Crystal; Space group; Functional; Result
Mg2STe; R-3m, No. 166; ML-r2SCAN shifted to the HSE06 gap; theoretical maximum power conversion efficiency of a 0.5 μm thick solar cell from direct absorption 1.4 %
LiPt4Cu2; C2/m; ML-r2SCAN meta-GGA; L* 85.3
GeIr4P3Y2; P-4m2, No. 115; ML-r2SCAN meta-GGA; speed of sound (transverse waves) 2.40 km/s
Ni2O4Zr; Pmna, No. 53; ML-r2SCAN+U; bulk modulus of elasticity 181 GPa